crystal; symmetry; case; theory; remark; result
amorphous Hf39La35Zr26 oxynitride with 67% N; -; -; ML-r2SCAN with HSE06's shift; "a learned potential made the glass; this method failed a lab check"; predicted optical gap E_opt from Tauc extrapolation 2.9 eV
monoclinic Cu2CoSiO5; C2/m; -; ML-r2SCAN+U, with HSE06's ε∞; -; static relative permittivity 8
amorphous Si56Ti20As19B5 oxide; -; -; ML-DFT-r2SCAN; a learned potential made the glass; total dielectric constant (electronic + ionic) 5.8
Ag2NiInF7; Imma; -; ML-DFT-HSE06; -; clamped-ion dielectric permittivity ε(∞) 2.5
In(001)/LaGa2(10-11) junction; -; -; ML-r2SCAN+rVV10; this method failed a lab check; ideal work of separation 1.4 J/m^2
AlGaN2(0001)–PdZn interface; -; -; ML-r2SCAN with HSE06 band edges; this method failed a lab check; n-type SBH 1.9 eV
monolayer Bi2Se3 supported on Os(0001); -; -; ML-r2SCAN+rVV10 with HSE06 band edges; this method failed a lab check; n-type SBH -0.7 eV
monolayer ZrS3 supported on Sb(0001); -; -; ML-r2SCAN+rVV10 with HSE06 band edges; this method failed a lab check; n-type SBH 0.1 eV
monoclinic Rb2AgRuF7; C2/c; neutral Rb vacancy defect (v(Rb)), Rb-rich conditions; ML-DFT-r2SCAN; -; E_form 4.5 eV
PbGe0.25Hf0.75O3/NaSb0.5Ta0.5O3 heterojunction on SrTiO3(001); -; -; an ML model of a dielectric-dependent hybrid + spin-orbit coupling; this method failed a lab check; valence band discontinuity ΔE_v (positive if higher in the first layer) 1.5 eV
AlSb0.9375As0.0625/In0.125Al0.125Ga0.75As0.8125Sb0.1875 heterojunction on InP(001); -; -; ML-HSE06 + spin-orbit coupling; this method failed a lab check; valence band discontinuity ΔE_v (positive if higher in the first layer) 0.2 eV
monoclinic calcium chromate (CaCrO4); P2/c; (010) surface; ML-RPBE; -; carbon adsorption energy calculated with the RPBE functional 4.2 eV
tungsten in tantalum at 600 K; -; -; ML-DFT-r2SCAN; -; free energy of solute segregation to grain boundaries -0.1 eV
Sr4Mg2P2Se3; P-3m1; (01-14) surface; ML-r2SCAN+rVV10; -; γ_surf 0.7 J/m^2
rhombohedral RuRhF6; R-3; -; ML-DFT-HSE06; -; predicted band gap 2.3 eV
titanium zirconium lanthanum silicon oxide glass (Ti0.39Zr0.23La0.2Si0.18O1.9); -; -; ML-r2SCAN+rVV10; a learned potential made the glass; E-modulus 103 GPa
TiN(001)/SiC(10−10) (4H type) stack; -; -; ML-r2SCAN+rVV10; this method failed a lab check; ideal work of separation 2.1 J/m^2
Ba2PCl(0001) grown on RbLaO2(10-14); -; -; ML-r2SCAN+rVV10 with HSE06 band edges; -; valence band discontinuity ΔE_v (positive if higher in the film) 0.9 eV
amorphous Hf58Ba42 oxynitride with 50% N; -; -; ML-r2SCAN+rVV10; a learned potential made the glass; per-atom formation energy -2.4 eV atom⁻¹
monoclinic Ba3Si4Ni2; C2/m; -; ML-DFT-r2SCAN; -; ω_p 2.9 eV
ZnIn4Si3Sn2As6; I-4; -; ML-DFT-r2SCAN; -; electronic dielectric permittivity ε_el (r2SCAN meta-GGA) 14
La2Pb4O11; C2/c; at 300 K; ML-DFT-r2SCAN; -; lattice contribution to thermal conductivity in the isotopically pure limit 3.0 W m-1 K-1
Rb2Cr2O7; Cm; -; ML-DFT-r2SCAN; -; effective mass of holes 19 m_e
triclinic Cr4S5F3; P-1; -; ML-r2SCAN+U; -; m_e* 1.8 m_e